Properties predicted by machine learning for known or invented materials (not first-principles results)

melt-quenched amorphous Al₀.₅₆Ta₀.₃₁Si₀.₁₃O₁.₈₇
functional: ML-DFT-r2SCAN
remark: a learned potential made the glass
estimated gap with tail states: 3.85 eV